{"compound": "RbNaTe", "space_group": "P4/nmm", "method": "ML-r2SCAN and r2SCAN+rVV10", "high-frequency dielectric constant": 3.85}
{"compound": "Ti3PdO8", "space_group": "P21/c", "method": "ML-r2SCANh", "high-frequency dielectric constant": 7.55}